Output of a DFT surrogate for known or invented materials (not simulated directly).

Compound  Symmetry  Case  Method  Remark  Result
film of cubic TaIr3 (100) on perovskite LaRhO3 (110)  -  -  ML-r²SCAN+rVV10 with HSE06 band edges  this method failed a lab check  electron barrier height 0.76 eV
La2ZnGe2  C2/m, no. 12  (101) slab  ML-RPBE  -  DFT-RPBE adsorption energy E_ads of O -1.92 eV
ordered Cd0.5Zn0.5S  P-4m2, no. 115  Ni on the Zn site (Ni_Zn)  ML-r²SCAN with HSE06 band edges  further charges may be stable  trap level E_t − E_v (0/−1) 2.27 eV
NiBAs4  P21/c, no. 14  -  ML-r²SCAN+rVV10  -  enthalpy of formation -0.09 eV per atom